Machine-learning estimates, not calculations

At the ML-predicted r²SCAN+rVV10 level, L12 Ni$_3$Si(111)/ε-GaSe(0001) (remark: this method failed a lab check: work of separation) shows a work of separation of 0.75 J/m². At the ML-predicted r²SCAN+rVV10 level, cubic RuAl(100)/hexagonal ScB$_2$(11$\bar{2}$0) shows a work of separation of 5.85 J/m². According to ML-predicted r²SCAN+rVV10, Ta(110)/W$_2$C(111) (remark: this method has passed no lab check, and failed one on pairs that react) has a work of separation of 4.57 J/m². At the ML-predicted r²SCAN+rVV10 level, tetragonal Ta$_5$Si$_3$(110)/tetragonal Nb$_5$Ge$_3$(110) shows a work of separation of 5.89 J/m². According to ML-predicted r²SCAN+rVV10, C15 MgCu$_2$(111)/tetragonal InGaAs$_2$(100) [zincblende (110)] (remark: this method failed a lab check: work of separation) has a work of separation of 1.65 J/m². According to ML-predicted r²SCAN+rVV10, perovskite NdRhO$_3$(001)/perovskite LaRhO$_3$(001) has a work of separation of 3.3 J/m². According to ML-predicted r²SCAN+rVV10, cubic HfW$_2$(100)/cubic Si(100) (remark: this method failed a lab check: work of separation) has a work of separation of 4.47 J/m². At the ML-predicted r²SCAN+rVV10 level, tetragonal TiAl(001)/fcc Cu(100) shows a work of separation of 3.97 J/m². According to ML-predicted r²SCAN+rVV10, cubic ScAl$_3$(110)/hexagonal Zr$_3$Al$_3$C$_5$(0001) has a work of separation of 2.39 J/m². According to ML-predicted r²SCAN+rVV10, oP$_{10}$-CrB$_4$(101)/cubic TiIr$_3$(100) has a work of separation of 5.3 J/m². At the ML-predicted r²SCAN+rVV10 level, hexagonal PtSn(10$\bar{1}$0)/orthorhombic PdSi(011) shows a work of separation of 2.27 J/m². According to ML-predicted r²SCAN+rVV10, P63/mmc ZrNi3(10-11) on P21212 Pd7Se4(110) has a work of separation of 3.73 J/m².